Surrogate-model predictions

Task: estimate the estimated r2SCAN+rVV10 result for Im-3m Mo(111) on Pm-3m SrHg(100).
Answer: W$_{sep}$ 2.6 J m-2